{"formula": "amorphous Al51Y41Ga6Ti2 oxide", "xc": "ML-r2SCAN", "remark": "a learned potential made the glass", "formation energy [eV/atom]": -3.4}
{"formula": "amorphous As90Sr10 oxynitride with 30% N", "xc": "ML-r2SCAN", "remark": "a learned potential made the glass", "formation energy [eV/atom]": -1.4}